Estimates, from a fitted model

# ML-estimated band gap [eV]; ML-estimated energy of formation [eV atom⁻¹]
Eu0.7Nd0.3V2BiO8: 2.65, -2.6
cubic Se5Cu6PF (space group #216): 1.61, -0.37
Rb2HgSnSe4: 2.07, -0.8
Ca8SiP2N10: 3.33, -1.3
Cr3AgO8: 1.34, -1.6
AlAs0.01Sb0.99: 1.65, -0.26
Cs2WS3.4Se0.6: 2.39, -1.1
hexagonal CaSi3SnO9 (space group #188): 6.16, -3.0
Co0.24Pd0.76AlBO4: 2.50, -2.4
Li3B6H12O4Br: 6.28, -0.9
Sr2K6Ge4O13: 4.77, -2.3
HgNaSbS3: 2.13, -0.54
MgSb2Se2.52O1.48: 1.52, -1.0
Rb0.99Ta0.01S: 2.44, -1.1
monoclinic GaMo2O8Rb (space group #12): 4.01, -2.1
LuFe0.3Ga0.7O3: 2.73, -3.0
AgCs2Te4V: 0.90, -0.69
SnRb2S3: 2.89, -1.1
Eu2Zn0.96Cr0.04Ge2S6O: 2.34, -1.5
K2Nd2Ru3O10: 0.45, -2.1
Au4PdSe4O12: 2.05, -0.52
Li0.3Tl0.7AsSe2: 1.44, -0.34
Ca2Sb3S5O18: 4.73, -1.8
K3Cd2Cl7 (space group I4/mmm): 5.00, -1.8
KBiAg2S3: 1.55, -0.51
Sn16Mg33O64: 4.57, -2.6
Ba2.96Sr0.04N0.94O0.04Bi: 0.83, -1.0
NaSiNO: 5.61, -2.0
Rb2Sb2Ge3S10: 2.41, -0.64
Lu0.6Tb0.4VO4: 3.58, -3.2
Li2KBS3: 3.89, -1.2
BiTlZr2S6: 1.28, -1.2